Task: estimate the ML-DFT (r2SCAN) result for a-SiYBAlOxNy (Si:Y:B:Al = 62:22:12:4, O:N = 75:25) (remark: a learned potential made the glass).
Answer: static dielectric constant 8

Q: What does ML-DFT (r2SCAN) give for the interchange of one Ag atom and one Ge atom in Ag6MgGe2 in C2/c (charge: 0)?
A: The energy cost of swapping two nearby atoms is 0.1 eV.